Estimated by a model fitted to DFT

Crystal  Theory  Separation work [J/m2]
P42/mnm magnesium fluoride (101)/P21 ditellurium pentoxide (001)  ML-predicted r2SCAN+rVV10  0.98
I4/mmm TiGa3(101)/R-3m diyttrium carbide (0001)  ML-predicted r2SCAN+rVV10  2.51